Surrogate-model predictions

Task: estimate the surrogate r2SCAN+rVV10 result for inverse perovskite Ti3InN(111)/hexagonal InN(0001)A (remark: this method failed a lab check: work of separation).
Answer: ideal work of separation 3.8 J/m^2

Q: What does surrogate r2SCAN+rVV10 give for Pm-3m ThRh3(111) on Pm-3m FeNi3(111)?
A: The ideal work of separation is 3.8 J/m^2.

Task: estimate the surrogate r2SCAN+rVV10 result for B2 TbZn(100)/t-ZrO2(100) (remark: this method failed a lab check: work of separation).
Answer: ideal work of separation 2.2 J/m^2

Task: estimate the surrogate r2SCAN+rVV10 result for L12 ThRh3(111)/spinel ZnCr2O4(111) (remark: this method failed a lab check: work of separation).
Answer: ideal work of separation 2.7 J/m^2

Q: What does surrogate r2SCAN+rVV10 give for cubic HfW2(100)/double perovskite Ca3WO6(010) (remark: this method failed a lab check: work of separation)?
A: The ideal work of separation is 2.3 J/m^2.

Task: estimate the surrogate r2SCAN+rVV10 result for orthorhombic AlInN2(100) [wurtzite (11-20)]/rhombohedral CaCN2(01-12).
Answer: ideal work of separation 1 J/m^2

Task: estimate the surrogate r2SCAN+rVV10 result for tetragonal Ta2B(001)/monoclinic ZrTe3(10-1).
Answer: ideal work of separation 2.6 J/m^2

Task: estimate the surrogate r2SCAN+rVV10 result for cubic ScB12(100)/tetragonal NbP(001).
Answer: ideal work of separation 4.1 J/m^2

Task: estimate the surrogate r2SCAN+rVV10 result for cubic HfN(100)/tetragonal Nb5Se4(110).
Answer: ideal work of separation 1.6 J/m^2

Q: What does surrogate r2SCAN+rVV10 give for P63/mmc V2AlC(0001) on Pmmn TaNi3(100)?
A: The ideal work of separation is 5.2 J/m^2.

Q: What does surrogate r2SCAN+rVV10 give for W(110) on Li3PO4(110) (lithiophosphate structure) (remark: this method failed a lab check: a work of adhesion's change between two substrates)?
A: The ideal work of separation is 0.6 J/m^2.

Q: What does surrogate r2SCAN+rVV10 give for Pt(001) on CoSi2(111) (fluorite structure) (remark: this method has passed no lab check, and failed one on pairs that react)?
A: The ideal work of separation is 4.6 J/m^2.

Task: estimate the surrogate r2SCAN+rVV10 result for Pm-3n Mo3Ge(100) on Pm-3m ScPt3(100).
Answer: ideal work of separation 4.2 J/m^2

Task: estimate the surrogate r2SCAN+rVV10 result for α-Ti2Se(100)/cubic TaN(100).
Answer: ideal work of separation 2.4 J/m^2

Task: estimate the surrogate r2SCAN+rVV10 result for monoclinic Ta2Se3(10-1)/tetragonal TiAlN2(001) [rock salt (100)].
Answer: ideal work of separation 1.3 J/m^2

Task: estimate the surrogate r2SCAN+rVV10 result for bcc Cr(110)/fcc Cu(100).
Answer: ideal work of separation 3.9 J/m^2

Q: What does surrogate r2SCAN+rVV10 give for α-Bi2Ti4O11(100)/orthorhombic SrNb6O16(010)?
A: The ideal work of separation is 0.8 J/m^2.

Q: What does surrogate r2SCAN+rVV10 give for face-centered cubic Au(111)/trigonal Tm2O2S(0001) (remark: this method failed a lab check: work of separation)?
A: The ideal work of separation is 0.8 J/m^2.

Task: estimate the surrogate r2SCAN+rVV10 result for Tl(0001) on a spinel-structured ZnGa2O4(001) substrate (remark: this method failed a lab check: a work of adhesion's change between two substrates).
Answer: ideal work of separation 0.9 J/m^2

Task: estimate the surrogate r2SCAN+rVV10 result for Fddd TiSi2(010) on Pa-3 PdAs2(111).
Answer: ideal work of separation 2.6 J/m^2

Task: estimate the surrogate r2SCAN+rVV10 result for orthorhombic Pd3S(001)/face-centered cubic Pd(100).
Answer: ideal work of separation 2.7 J/m^2

Q: What does surrogate r2SCAN+rVV10 give for cubic Bi2Sn2O7(110)/pyrochlore-type La2Zr2O7(110)?
A: The ideal work of separation is 1.8 J/m^2.

Task: estimate the surrogate r2SCAN+rVV10 result for Pmc21 AlInN2(010) [wurtzite (10-10)] on Pnma GdGaO3(110).
Answer: ideal work of separation 2.1 J/m^2

Task: estimate the surrogate r2SCAN+rVV10 result for cubic HfB12(100)/cubic BaSe(100) (remark: this method failed a lab check: work of separation).
Answer: ideal work of separation 0.9 J/m^2